Machine-learning estimates, not calculations

| Crystal | Theory | Work of separation [J/m²] |
|---|---|---|
| Ni₃P (110)/Sm (0001) | estimated r2SCAN+rVV10 | 3.16 |
| HoTl (110)/Zr₃Ge (100) | estimated r2SCAN+rVV10 | 2.65 |